Estimated by a model fitted to DFT

Crystal & Functional & Remark & W$_{sep}$ [J/m²] \\
\hline
interface between lanthanum(001) and W-terminated ditungsten boride (001) (CuAl2 type) & ML-r²SCAN+rVV10 & this method has passed no lab check, and failed one on pairs that react & 2.99 \\
Fm-3m HfC(100) on Fddd TiSi2(001) & ML-r²SCAN+rVV10 & - & 2.35 \\
Pm-3m HfRu(110) on Pm-3m YAg(100) & ML-r²SCAN+rVV10 & - & 3.12 \\
Au(111) on NaTaO3(120) (orthorhombic perovskite structure) & ML-r²SCAN+rVV10 & this method failed a lab check: a work of adhesion's change between two substrates & 0.54 \\
dihafnium sulfide (10$\bar{1}$2)/hafnium diselenide (0001) junction & ML-r²SCAN+rVV10 & this method failed a lab check: work of separation & 1.65 \\
scandium diboride (0001)/barium zinc fluoride (010) junction & ML-r²SCAN+rVV10 & this method failed a lab check: work of separation & 0.72 \\
rubidium iodide (110)/cuprous oxide (110) junction & ML-r²SCAN+rVV10 & - & 0.8 \\
P-6m2 WC(10-10) on Fm-3m TbN(100) & ML-r²SCAN+rVV10 & this method failed a lab check: work of separation & 2.03 \\
Fm-3m TbTe(100) on Fm-3m MgO(100) & ML-r²SCAN+rVV10 & this method failed a lab check: work of separation & 0.34 \\
interface between gold(001) and strontium orthotitanate (001) (K2NiF4 type) & ML-r²SCAN+rVV10 & this method failed a lab check: a work of adhesion's change between two substrates & 0.87 \\
Cu$_{3}$Au(100)/lanthanum oxychloride (001) junction & ML-r²SCAN+rVV10 & this method failed a lab check: work of separation & 0.5 \\
Mo$_{3}$Ga(100)/magnesium ditelluride (100) junction & ML-r²SCAN+rVV10 & this method failed a lab check: work of separation & 2.52 \\
TiW(100) [bcc (100)]/ruthenium(0001) junction & ML-r²SCAN+rVV10 & - & 5.1 \\
bismuth(01$\bar{1}$5)/platinum(100) junction & ML-r²SCAN+rVV10 & - & 2.69 \\
thorium monophosphide (100)/Sr$_{4}$As$_{2}$O(001) junction & ML-r²SCAN+rVV10 & this method failed a lab check: work of separation & 0.72 \\
HfRu(100)/terbium monotelluride (100) junction & ML-r²SCAN+rVV10 & - & 2.36 \\
Fm-3m NaCl(100) on Pnnm InS(100) & ML-r²SCAN+rVV10 & - & 0.23 \\
Y(0001) on MgF2(110) (rutile structure) & ML-r²SCAN+rVV10 & this method failed a lab check: a work of adhesion's change between two substrates & 0.96 \\
ScRh$_{3}$(100)/erbium oxyselenide (0001) junction & ML-r²SCAN+rVV10 & this method failed a lab check: work of separation & 1.98 \\
LiPd(0001)/yttrium phosphide (100) junction & ML-r²SCAN+rVV10 & - & 1.85 \\
Cmcm Fe3Al2Si4(021) on I4/mmm In(110) & ML-r²SCAN+rVV10 & - & 1.79 \\
hexagonal niobium nitride (10$\bar{1}$0)/bismuth oxyfluoride (001) junction & ML-r²SCAN+rVV10 & this method failed a lab check: work of separation & 0.57 \\
TiRu(100)/Ag$_{2}$GeS$_{3}$(010) junction & ML-r²SCAN+rVV10 & this method failed a lab check: work of separation & 3.43 \\
Im-3m Fe(110) on R-3 Y6WO12(01-12) & ML-r²SCAN+rVV10 & this method failed a lab check: work of separation & 1.21 \\